# Estimates from a network trained on simulations

With an ML model of a dielectric-dependent hybrid + spin-orbit coupling, we obtain for KTaO3/PbSnO3 on LaInO3(001) (remark: this method failed a lab check) a band offset VBM(KTaO₃) − VBM(PbSnO₃) of -0.36 eV.
With an ML model of a dielectric-dependent hybrid + spin-orbit coupling, we obtain for the KTa₀.₇₅Nb₀.₂₅O₃–PbHf₀.₂₅Ge₀.₇₅O₃ heterointerface (substrate: NdScO₃(001)) (remark: this method failed a lab check) a band offset VBM(KTa₀.₇₅Nb₀.₂₅O₃) − VBM(PbHf₀.₂₅Ge₀.₇₅O₃) of -0.77 eV.
With an ML model of a dielectric-dependent hybrid + spin-orbit coupling, we obtain for the Sr₀.₅Ca₀.₅HfO₃–NaTa₀.₅Sb₀.₅O₃ heterointerface (substrate: K₀.₅Ag₀.₅NbO₃(001)) (remark: this method failed a lab check) a band offset VBM(Sr₀.₅Ca₀.₅HfO₃) − VBM(NaTa₀.₅Sb₀.₅O₃) of 0.09 eV.
Calculations on the SrTiO₃–Sr₀.₅Pb₀.₅TiO₃ heterointerface (substrate: KTaO₃(001)) with an ML model of a dielectric-dependent hybrid + spin-orbit coupling (remark: this method failed a lab check) yield a band offset VBM(SrTiO₃) − VBM(Sr₀.₅Pb₀.₅TiO₃) of -0.69 eV.
Calculations on the SrTiO₃–LaAl₀.₅Sc₀.₅O₃ heterointerface (substrate: AgNbO₃(001)) with an ML model of a dielectric-dependent hybrid + spin-orbit coupling (remark: this method failed a lab check) yield a band offset VBM(SrTiO₃) − VBM(LaAl₀.₅Sc₀.₅O₃) of 0.33 eV.
With an ML model of a dielectric-dependent hybrid + spin-orbit coupling, we obtain for NaSbO3/SrSnO3 on NdScO3(001) (remark: this method failed a lab check) a band offset VBM(NaSbO₃) − VBM(SrSnO₃) of 0.10 eV.
Calculations on the Ba₀.₅Ca₀.₅Zr₀.₅Hf₀.₅O₃–NaTaO₃ heterointerface (substrate: Y₀.₅Bi₀.₅GaO₃(001)) with an ML model of a dielectric-dependent hybrid + spin-orbit coupling (remark: this method failed a lab check) yield a band offset VBM(Ba₀.₅Ca₀.₅Zr₀.₅Hf₀.₅O₃) − VBM(NaTaO₃) of 0.01 eV.
Calculations on the β-(Al₀.₆₂₅Ga₀.₃₇₅)₂O₃–β-Al₀.₂₅In₀.₂₅Ga₁.₅O₃ heterointerface (substrate: β-Ga₂O₃(001)) with an ML model of a dielectric-dependent hybrid + spin-orbit coupling (remark: this method failed a lab check) yield a band offset VBM(β-Al₁.₂₅Ga₀.₇₅O₃) − VBM(β-Al₀.₂₅In₀.₂₅Ga₁.₅O₃) of -0.20 eV.
With an ML model of a dielectric-dependent hybrid + spin-orbit coupling, we obtain for the La₀.₅Bi₀.₅Sc₀.₅In₀.₅O₃–Ba₀.₅Sr₀.₅Sn₀.₅Ti₀.₅O₃ heterointerface (substrate: SrTiO₃(001)) (remark: this method failed a lab check) a band offset VBM(La₀.₅Bi₀.₅Sc₀.₅In₀.₅O₃) − VBM(Ba₀.₅Sr₀.₅Sn₀.₅Ti₀.₅O₃) of 1.27 eV.
Calculations on the β-Al₁.₅In₀.₂₅Ga₀.₂₅O₃–β-(Al₀.₃₇₅Ga₀.₆₂₅)₂O₃ heterointerface (substrate: β-AlGaO₃(2̄01)) with an ML model of a dielectric-dependent hybrid + spin-orbit coupling (remark: this method failed a lab check) yield a band offset VBM(β-Al₁.₅In₀.₂₅Ga₀.₂₅O₃) − VBM(β-Al₀.₇₅Ga₁.₂₅O₃) of 0.01 eV.
Calculations on β-Al1.25Ga0.75O3/β-Al0.75Ga1.25O3 on β-Al0.5Ga1.5O3(010) with an ML model of a dielectric-dependent hybrid + spin-orbit coupling (remark: this method failed a lab check) yield a band offset VBM(β-Al₁.₂₅Ga₀.₇₅O₃) − VBM(β-Al₀.₇₅Ga₁.₂₅O₃) of -0.09 eV.
Calculations on the Ba₀.₅Pb₀.₅Hf₀.₂₅Sn₀.₇₅O₃–LaInO₃ heterointerface (substrate: Sr₀.₅Pb₀.₅TiO₃(001)) with an ML model of a dielectric-dependent hybrid + spin-orbit coupling (remark: this method failed a lab check) yield a band offset VBM(Ba₀.₅Pb₀.₅Hf₀.₂₅Sn₀.₇₅O₃) − VBM(LaInO₃) of 0.01 eV.
Calculations on the PbZr₀.₅Ti₀.₅O₃–BiScO₃ heterointerface (substrate: KTaO₃(001)) with an ML model of a dielectric-dependent hybrid + spin-orbit coupling (remark: this method failed a lab check) yield a band offset VBM(PbZr₀.₅Ti₀.₅O₃) − VBM(BiScO₃) of 0.12 eV.
Calculations on the SrHf₀.₅Ge₀.₅O₃–Ba₀.₅Sr₀.₅TiO₃ heterointerface (substrate: NaSbO₃(001)) with an ML model of a dielectric-dependent hybrid + spin-orbit coupling (remark: this method failed a lab check) yield a band offset VBM(SrHf₀.₅Ge₀.₅O₃) − VBM(Ba₀.₅Sr₀.₅TiO₃) of -0.76 eV.
With an ML model of a dielectric-dependent hybrid + spin-orbit coupling, we obtain for La0.5Bi0.5Al0.75Sc0.25O3/AgTaO3 on LaAlO3(001) (remark: this method failed a lab check) a band offset VBM(La₀.₅Bi₀.₅Al₀.₇₅Sc₀.₂₅O₃) − VBM(AgTaO₃) of -0.34 eV.
With an ML model of a dielectric-dependent hybrid + spin-orbit coupling, we obtain for KTa0.25Nb0.75O3/KTa0.75Nb0.25O3 on KTa0.25Nb0.75O3(001) (remark: this method failed a lab check) a band offset VBM(KTa₀.₂₅Nb₀.₇₅O₃) − VBM(KTa₀.₇₅Nb₀.₂₅O₃) of 0.10 eV.
Calculations on the β-AlGaO₃–β-(Al₀.₇₅In₀.₂₅)₂O₃ heterointerface (substrate: β-Ga₂O₃(2̄01)) with an ML model of a dielectric-dependent hybrid + spin-orbit coupling (remark: this method failed a lab check) yield a band offset VBM(β-AlGaO₃) − VBM(β-Al₁.₅In₀.₅O₃) of -0.14 eV.
Calculations on Sr0.5Pb0.5Hf0.5Sn0.5O3/LaAl0.5Y0.5O3 on BiAl0.75Lu0.25O3(001) with an ML model of a dielectric-dependent hybrid + spin-orbit coupling (remark: this method failed a lab check) yield a band offset VBM(Sr₀.₅Pb₀.₅Hf₀.₅Sn₀.₅O₃) − VBM(LaAl₀.₅Y₀.₅O₃) of 0.74 eV.
With an ML model of a dielectric-dependent hybrid + spin-orbit coupling, we obtain for the β-Al₀.₇₅In₀.₂₅GaO₃–β-(Al₀.₇₅In₀.₂₅)₂O₃ heterointerface (substrate: β-Al₀.₅Ga₁.₅O₃(2̄01)) (remark: this method failed a lab check) a band offset VBM(β-Al₀.₇₅In₀.₂₅GaO₃) − VBM(β-Al₁.₅In₀.₅O₃) of 0.08 eV.
With an ML model of a dielectric-dependent hybrid + spin-orbit coupling, we obtain for PbTiO3/SrTi0.25Ge0.75O3 on BiAlO3(001) (remark: this method failed a lab check) a band offset VBM(PbTiO₃) − VBM(SrTi₀.₂₅Ge₀.₇₅O₃) of 1.37 eV.
Calculations on the K₀.₅Na₀.₅SbO₃–Ba₀.₅Pb₀.₅TiO₃ heterointerface (substrate: SrTiO₃(001)) with an ML model of a dielectric-dependent hybrid + spin-orbit coupling (remark: this method failed a lab check) yield a band offset VBM(K₀.₅Na₀.₅SbO₃) − VBM(Ba₀.₅Pb₀.₅TiO₃) of -1.71 eV.
With an ML model of a dielectric-dependent hybrid + spin-orbit coupling, we obtain for the AgNbO₃–KTaO₃ heterointerface (substrate: SrTiO₃(001)) (remark: this method failed a lab check) a band offset VBM(AgNbO₃) − VBM(KTaO₃) of 1.06 eV.
With an ML model of a dielectric-dependent hybrid + spin-orbit coupling, we obtain for La0.5Y0.5ScO3/YGaO3 on SrHf0.25Ti0.75O3(001) (remark: this method failed a lab check) a band offset VBM(La₀.₅Y₀.₅ScO₃) − VBM(YGaO₃) of 0.08 eV.
With an ML model of a dielectric-dependent hybrid + spin-orbit coupling, we obtain for the YScO₃–CaSn₀.₅Ge₀.₅O₃ heterointerface (substrate: SrTiO₃(001)) (remark: this method failed a lab check) a band offset VBM(YScO₃) − VBM(CaSn₀.₅Ge₀.₅O₃) of 0.69 eV.